Values estimated by a neural network

We ran ML-r2SCAN+rVV10 on amorphous Hf52Pb26Ge22 oxide (remark: a learned potential made the glass) and found that its average bond length is 2.152 Å.
We ran ML-r2SCAN meta-GGA on In3Ge (#221) and found that its −Re(ε)/Im(ε) at a wavelength of 633 nm is 2.05.